A fitted model's guesses.

compound & symmetry & functional & Θ$_D$ [K] \\
\hline
cubic Sc$_6$Al$_2$N & Fm$\bar{3}$m & ML-r2SCAN & 499 \\
tetragonal PrPdZnGe$_2$ & I$\bar{4}$m2 & ML-r2SCAN & 317 \\
cubic Li$_2$PdAs & F$\bar{4}$3m & ML-r2SCAN & 325 \\
Ti8Al2FeB19 & C222 & ML-r2SCAN & 1036 \\
tetragonal Cs$_2$H$_2$PdRuO$_7$ & I$\bar{4}$ & ML-r2SCAN & 194 \\
tetragonal Ta$_3$V$_2$Ru & P4/mmm & ML-r2SCAN & 337 \\
triclinic Sn(NH$_3$)F$_4$ & P$\bar{1}$ & ML-r2SCAN+rVV10 & 328 \\
monoclinic NiPdPt$_2$S$_4$Cl$_4$ & P2/m & ML-r2SCAN+rVV10 & 223 \\
tetragonal Y$_2$Pd$_3$AlSi$_4$ & P$\bar{4}$m2 & ML-r2SCAN & 369 \\
rhombohedral CsDyS$_2$ & R$\bar{3}$m & ML-r2SCAN & 252 \\
Sc5Ir4Rh & P4/mmm & ML-r2SCAN & 351 \\
SrLa7BiPb5 & Pm & ML-r2SCAN & 181 \\
orthorhombic Tb(SeO$_3$)Br & Pnma & ML-r2SCAN+rVV10 & 245 \\
orthorhombic SrSn & Pnma & ML-r2SCAN & 223 \\
orthorhombic SrNdGaO$_4$ & Pna2$_1$ & ML-r2SCAN & 430 \\
triclinic ordered MnZn$_{1.5}$Hg$_{2.5}$S$_5$ & P1 & ML-r2SCAN & 211 \\
Bi3Te4O10Cl5 & C2/m & ML-r2SCAN+rVV10 & 238 \\
CoRh4Sb2 & R-3m & ML-r2SCAN & 335 \\
Ta5C4Sb2 & R-3m & ML-r2SCAN & 295 \\
monoclinic La$_{12}$Co$_3$Ge$_2$Pb$_4$ & P2$_1$ & ML-r2SCAN & 185 \\
orthorhombic LuBi$_{16}$Mg$_7$O$_{48}$ & Fmmm & ML-r2SCAN & 421 \\
hexagonal Sr$_3$ScAlIn$_3$Ge & P$\bar{6}$2m & ML-r2SCAN & 254 \\
orthorhombic YIn$_2$Cu$_2$Sn$_5$Pt$_2$ & Pnma & ML-r2SCAN & 232 \\
triclinic C$_{14}$H$_{14}$NiN$_2$O$_5$ & P$\bar{1}$ & ML-r2SCAN+rVV10 & 386 \\
orthorhombic La$_6$Mn$_3$Ni$_4$SnGe$_7$ & Imma & ML-r2SCAN & 312 \\
Pd$_{3}$PrCa$_{2}$ & Cmmm & ML-r2SCAN & 227 \\
tetragonal Cr$_2$NiRh$_9$ & P4/mmm & ML-r2SCAN & 492 \\
IrZnPr$_{2}$O$_{6}$ & P2$_{1}$/c & ML-r2SCAN & 363 \\
Nb3GeN & Cmcm & ML-r2SCAN & 475 \\
trigonal Zr$_{10}$GeBi$_6$ & P$\bar{3}$1m & ML-r2SCAN & 273 \\
monoclinic Zr$_2$Ta$_2$C$_3$ & C2/m & ML-r2SCAN & 525 \\
tetragonal ordered Ba$_{0.5}$Sr$_{0.5}$NbSc$_3$ & P4/mmm & ML-r2SCAN & 243 \\